Machine-learning estimates for known or invented materials (not first-principles results):

K0.5Na0.5SbO3/PbTiO3 heterojunction on CaTiO3(001) | an ML model of a dielectric-dependent hybrid + SOC (remark: this method failed a lab check) | valence band step from the second layer to the first layer -2.1 eV